Approximate values: calculated results with some random noise added.

The energy of the lowest-lying structure found with net charge +2 and pair distance 2.99 Å, referenced to the closest pair obtained with approximate r2SCAN meta-GGA for the oxygen–carbon complex (O(N)–C(B)) in c-boron nitride is about -0.64 eV.
The approximate HSE06 hybrid DFT (3−/2−) charge transition level above the VBM for the zinc–lithium complex (Zn(Al)–Li(Al)) in wurtzite aluminium nitride (No. 186) is about 2.58 eV.
Turning to crystalline Pd3Pt on amorphous Al2O3 with 7 O/nm² between them (remark: a learned potential made the glass), the approximate r2SCAN meta-GGA unrelaxed work of adhesion amounts to 1.3 J/m2.
We report the approximate HSE06 hybrid DFT (2−/0) charge transition level below the CBM for the vacancy–silicon complex (V(Ge)–Si(Ge)) in α-quartz germanium(IV) oxide (No. 152) (remark: Si_Ge–v_Ge(0) has rearranged away from the named sites; the host may rearrange around Si_Ge–v_Ge(0); the host may rearrange around Si_Ge–v_Ge(-2); Si_Ge–v_Ge can rearrange into a lower defect) as 1.96 eV.
[approximate r2SCAN meta-GGA] The shift of the VBO and CBO (In0.5Ga0.5As − InP) for Bi_As or Bi_P at the In0.5Ga0.5As/InP(001) interface (at a coverage of 0.72 × 10¹⁴ atoms cm⁻²) is 0.00 eV.
The short answer is that the approximate HSE06 hybrid DFT segregation energy relative to bulk germanium for aluminum occupying Ge or Si lattice sites at the interface of germanium on (110)-oriented silicon (at a coverage of 1.59 × 10¹⁴ atoms cm⁻²) is about 0.1 eV.
